Output of a DFT surrogate for materials that may not exist

When the (01-12) surface of Si2Ti5N3 (R-3m) is calculated with ML-RPBE, the DFT (RPBE) adsorption energy for C* is 2.21 eV.

When the (20-25) surface of Sc9Sb3Te8 (R-3m) is calculated with ML-RPBE, the DFT (RPBE) adsorption energy for O* is -1.20 eV.

When the (111) surface of RuCdSn8 (C222) is calculated with ML-RPBE, the DFT (RPBE) adsorption energy for C* is 3.41 eV.

When the (11-20) surface of NaCuS (P6_3/mmc) is calculated with an ML model of the study of adsorption in HSE06+D4 (starting from r²SCAN's structures), the adsorption energy E_ads of CO calculated using HSE06 with the D4 dispersion correction is -0.74 eV.